# Predictions of a model fitted to DFT for known or invented materials (not first-principles results)

InAlAs (56.25% In)–In$_{0.8125}$Ga$_{0.1875}$As$_{0.5}$P$_{0.5}$ heterointerface grown on InP(001) by ML-HSE06 + SOC (remark: this method failed a lab check) -> electron barrier from the first layer into the second -0.33 eV
Ta$_2$Be (I4/mcm), vacancy-mediated Ta self-diffusion, path: the easiest by ML-r2SCAN on a learned potential's paths -> migration barrier 1.71 eV
YVO4 (Cmcm), Cl on O's site by ML-HSE06 (remark: further charges may be stable) -> transition level above valence band (+1/0) 3.07 eV
HfRh$_5$ (P$\bar{6}$2m) by ML-r2SCAN -> shear modulus 100 GPa
Ta host with B solute at T = 400 K by ML-r2SCAN -> free energy of segregation to grain boundaries -2.63 eV
Li$_3$SnSb$_3$Te$_7$ (R3) by ML-r2SCAN+rVV10 -> hole mass 0.36 m_e
SrEu2InN (P4/mmm) by ML-r2SCAN+rVV10 -> estimated band gap 0.00 eV
MgRhSn4 (I4/mcm) by ML-r2SCAN -> phonon-limited resistivity at 300 K 41.7 μΩ cm